Estimates, from a fitted model

ZnP4 [P21/c] exhibits an ML-estimated bandgap of 0.64 eV.

The accepted ML-estimated band-gap energy of Bi₁.₇₄Y₀.₂₆Te₂S is 0.33 eV.

LiCdSb₀.₁P₀.₉ — ML-estimated band gap: 1.1 electron volts

Ta₃O₄'s ML-estimated bandgap is 0.02 electron volts.

In contrast, K₁.₉₈Cs₀.₀₂NbAgS₄ has an ML-estimated band gap of 3.6 eV.

"PrSeCl","ML-estimated band gap","2.87 electron-volts"

Among its properties, Mg₂.₉₄Ba₀.₀₆Sb₀.₉₉₅Bi₀.₉₉₅Te₀.₀₁ has an ML-estimated band gap of 0.09 electron volts.

The tabulated ML-estimated band gap of Ag₂Cs₂GeS₄ is 3.1 electron-volts.

Lab notebook, p. 12: LaGdSeO₂, ML-estimated band gap = 3.43 eV

Zn₃AsN is characterized by an ML-estimated bandgap of 0.51 eV.

Cs₄SbAs₃Se₇ shows an ML-estimated band gap of around 1.57 eV.

In contrast, LiAs₂O₄ [Fd3̄m, #227] has an ML-estimated band gap of 4.39 electronvolts.